Surrogate-model predictions (not first-principles results):

Task: estimate the ML-r²SCAN with HSE06 band edges result for F on O's site in BaMg3(CO3)4 in R32 (in the growth that favours it most) (remark: further charges may be stable).
Answer: defect formation energy at mid-gap 2.25 eV

Q: What does an ML model of a dielectric-dependent hybrid + SOC give for AgNbO3/La0.5Y0.5LuO3 on NaNbO3(001) (remark: this method failed a lab check)?
A: The conduction band offset (La₀.₅Y₀.₅LuO₃ relative to AgNbO₃) is 3.95 eV.